Wherever a method is named below, the value is a machine-learned estimate of what it would give, not a calculation or measurement. Some random noise has been added.

In this work, the segregation energy (best interface site versus semiconductor bulk, negative values favour pile-up) for As occupying one Si site at the interface of Si(001) with an overlayer of Sn (remark: an idealized interface) at the ML-estimated r2SCAN level is about -1.06 eV.
For a single Ti interstitial at the Si(111) face beneath a layer of VRh3 (remark: an idealized interface), the ML-estimated r2SCAN energy of segregation (dopant at the optimal interface site minus dopant in the semiconductor) is -2.5 eV.
ML-estimated r2SCAN bulk-to-interface segregation energy for the Hf interstitial at the Si(001) face beneath a layer of amorphous Al2Ti2O7 (remark: an idealized interface; a learned potential made the glass): -2.46 eV.
The ML-estimated r2SCAN value of the energy of segregation (dopant at the optimal interface site minus dopant in the semiconductor) for the Pt (fcc)/SiGe(001) heterointerface hosting Sb occupying one Si site (remark: an idealized interface) is -0.76 eV.
The predicted segregation energy (minimum dopant energy over interface sites minus its energy within the semiconductor) for the Zr interstitial located at the Si(111)/Pt2Ge boundary (remark: an idealized interface), using ML-estimated r2SCAN, is -2.57 eV.
The ML-estimated r2SCAN value of the bulk-to-interface segregation energy for the Pt (fcc)/Ge(111) heterointerface hosting the C_i defect (remark: an idealized interface) is -1.7 eV.
Modelling Ge on a host lattice site located at the Si(111)/TiB2 boundary (remark: an idealized interface) with ML-estimated r2SCAN, one finds that the dopant segregation energy (positive if the dopant prefers the semiconductor interior to every interface site) is about -0.3 eV.
Modelling interstitial Pd at the buried interface of CoSi-covered Ge(111) (remark: an idealized interface) with ML-estimated r2SCAN, one finds that the segregation energy per dopant atom is -1.2 eV.
Checked the ML-estimated r2SCAN bulk-to-interface segregation energy for As substituting for Si at the buried interface of Zr5Si3-covered Si(111) (remark: an idealized interface) and got about -1.3 eV.
Estimated interface segregation energy (referenced to the dopant inside the semiconductor, negative if the best interface site attracts it) for an interstitial Nb atom sitting between the Y2C film and the Si(001) surface (remark: an idealized interface) (ML-estimated r2SCAN): -2.26 eV.
Our ML-estimated r2SCAN estimate of the dopant segregation energy for interstitial H at the plane of contact between Cr3Si (A15) and Si(110) (remark: an idealized interface) is about -1.0 eV.
ML-estimated r2SCAN | one Al atom in an interstitial position sitting between the Lu film and the Si(110) surface (remark: an idealized interface) | minimum segregation energy (interface minus semiconductor interior, at the most favourable site) | -3.13 eV
The value we adopt for the ML-estimated r2SCAN bulk-to-interface segregation energy of Cd on Si(001) with interstitial Sc at the interface (remark: an idealized interface) is -1.8 eV.
Within ML-estimated r2SCAN, the bulk-to-interface segregation energy for Ga occupying one Si site at the buried interface of Au2Ga-covered Si(001) (remark: an idealized interface) comes to -0.8 eV.
Result for Mg on the Si sublattice located at the SiGe(001)/NiGe boundary (remark: an idealized interface), ML-estimated r2SCAN level, interface segregation energy (referenced to the dopant inside the semiconductor, negative if the best interface site attracts it): about -1.99 eV.
The ML-estimated r2SCAN functional places the segregation energy (energy change on moving the dopant from inside the semiconductor to its most stable interface site) for an interface between YSi and Ge(110) containing Sn occupying one Ge site (remark: an idealized interface) at about -0.05 eV.
At the ML-estimated r2SCAN level, the segregation energy (energy change on moving the dopant from inside the semiconductor to its most stable interface site) for interstitial N at the Si(111) face beneath a layer of Ni3Sb (relaxed from COD 1537947) (remark: an idealized interface) is -1.2 eV.
